Estimated by a model fitted to DFT

Task: estimate the ML-predicted r2SCAN+rVV10 result for R-3m Sb(0001) on Pnma Co2Si(101).
Answer: work of separation 2 J/m²

Q: What does ML-predicted r2SCAN+rVV10 give for TaB (001) grown on Sn (101)?
A: The work of separation is 2.7 J/m².

Task: estimate the ML-predicted r2SCAN+rVV10 result for Ni3Ge (111) grown on Xe (100) (remark: this method failed a lab check: work of separation).
Answer: work of separation 0.3 J/m²

Q: What does ML-predicted r2SCAN+rVV10 give for Pd2B (010) grown on BaSe (100) (remark: this method failed a lab check: work of separation)?
A: The work of separation is 1.4 J/m².